## tetragonal calcium fluoride CaF2 (P42/mnm)
ML-r²SCAN0 results
electronic permittivity: 1.9

## monoclinic scandium yttrium sulfide ScYS3 (Pm)
ML-r²SCAN results
remark: without LO-TO splitting
top optical phonon: 356 cm-1

## amorphous Mo94Ba6 oxide
ML-r²SCAN+rVV10 results
remark: a learned potential made the glass
Young's modulus: 40 GPa

## (100)-oriented monoclinic iron iridium boride Fe9Ir3B4 surface (Pm)
ML-r²SCAN results
surface energy: 2.5 J/m2

## tetragonal K2Ti2GeAu4 (I4/mmm)
ML-r²SCAN results
estimated band gap: 0.0 eV

## ε-ZnO2H2(101)/cubic CaTe(100) heterointerface
ML-r²SCAN+rVV10 with HSE06 band edges results
valence offset (film less substrate): -3.3 eV

## triclinic Sr2B2O5 (P-1)
ML-PBEsol results
bulk modulus: 66 GPa

## tetragonal titanium cobalt silicide TiCo2Si2 (I4/mmm), Co_Si–Si_Co double antisite, charge: 0
ML-r²SCAN results
energy to exchange two nearby atoms: 2.4 eV

## Cu alloyed with Re (T = 750 K)
ML-r²SCAN results
free energy of segregation to grain boundaries: -0.3 eV

## trigonal RaBr2·6H2O (P321)
ML-r²SCAN and r²SCAN+rVV10 results
static permittivity: 7

## Sr0.41Zr0.38Si0.21O1.59 glass
ML-r²SCAN with HSE06's shift results
remark: a learned potential made the glass; this method failed a lab check
estimated Tauc gap: 5.4 eV

## amorphous Si56Ta44 oxide
ML-r²SCAN+rVV10 results
remark: a learned potential made the glass
Young's modulus: 72 GPa

## R3c ZnSnO3(11-20) on P-3m1 Nd2O2S(01-11)
ML-r²SCAN+rVV10 with HSE06 band edges results
remark: 4f levels left out
valence offset (film less substrate): -1.5 eV

## face-centered cubic Pd, gold dissolved at low concentration
ML-r²SCAN results
heat of solution from its element: -0.1 eV

## monoclinic ytterbium niobium oxide YbNbO4 (C2/c)
ML-r²SCAN, quasi-harmonic to first order results
mean linear thermal expansion at 300 K by r2SCAN: 9 10⁻⁶/K

## orthorhombic Mg3BeSn2As4Se2 (Pmn21)
ML-r²SCAN results
energy of formation: -0.7 eV/atom

## WB2 on GaP(110)
ML-r²SCAN results
interface energy: 1.7 J/m²

## orthorhombic Ca2SiO4 (Pnma), P(Si) defect
ML-HSE06 results
remark: further charges may be stable
transition level above valence band (+1/0): 5.4 eV

## tetragonal barium zirconium molybdenum oxide Ba16Zr7MoO32 (P4/mmm)
ML-HSE06 results
estimated band gap: 1.8 eV

## monoclinic magnesium chromium titanium oxide Mg2CrTi2O8 (P21/c), Cr vacancy hopping, ion charge: 2, path: the easiest
ML-r²SCAN+U on a learned potential's paths results
migration barrier: 2.1 eV

## C2/m CoGe(001) on F-43m InP(100), fit 2
ML-r²SCAN+rVV10 results
remark: this method failed a lab check
work of separation: 2.9 J/m²

## (10-11)-oriented rhombohedral potassium silver telluride KAgTe surface (R-3)
ML-r²SCAN+rVV10 results
surface energy: 0.4 J/m2

## rhombohedral NaNdTeSe (R3m)
ML-r²SCAN+rVV10 results
bulk modulus: 37 GPa

## Y2Pd3AgAl4 (P-4m2)
ML-r²SCAN results
bulk modulus: 110 GPa

## triclinic cesium sodium lithium chloride CsNa3LiCl5 (P-1)
ML-r²SCAN results
hole mass: 5 m_e

## tetragonal Mo5Si3(101)/polar orthorhombic ZrO2(100) interface
ML-r²SCAN+rVV10 results
remark: this method failed a lab check
work of separation: 2.0 J/m²

## rhombohedral intermetallic BaSr12Ca6 (R-3)
ML-r²SCAN results
shear modulus: 6 GPa

## film of Cr(110) on Si3N4(10−10) (α-silicon nitride type)
ML-r²SCAN+rVV10 with HSE06 band edges results
electron barrier: 3.6 eV

## a-HfSiO4 with a crystalline Ta3NbN4 metal gate
ML-r²SCAN results
remark: a learned potential made the glass; this method failed a lab check
effective work function: 5.0 eV

## triclinic Ag(SO2)(AsF6) (P-1)
ML-r²SCAN results
estimated band gap: 3.0 eV

## (01-12)-oriented rhombohedral intermetallic Fe13Pd3 surface (R-3c)
ML-r²SCAN results
work function: 4.3 eV

## orthorhombic potassium cobalt selenide K2Co3Se4 (Fddd), temperature: 300
ML-r²SCAN results
mean lattice thermal conductivity with one isotope of each element at 300 K by the Boltzmann equation in r2SCAN: 1.1 W/(m K)